ML estimates for materials that may not exist (not calculations):

ML-r²SCAN+rVV10 gives BaMn3S4 (R-3m) (at 300 K) a phonon thermal conductivity (κ_ph) of 1.62 W/mK. ML-r²SCAN gives ordered YTaSn1.5Ge0.5N4 (C2/m) (temp. 300 K) a phonon thermal conductivity (κ_ph) of 5.1 W/mK. ML-r²SCAN+U gives the lead magnesium fluoride PbMg2F6 (P-31m) (temp. 300 K) a phonon thermal conductivity (κ_ph) of 2.64 W/mK. ML-r²SCAN gives ordered ZnSi0.5Ge0.5P2 (I-4) (temp. 300 K) a phonon thermal conductivity (κ_ph) of 29.8 W/mK.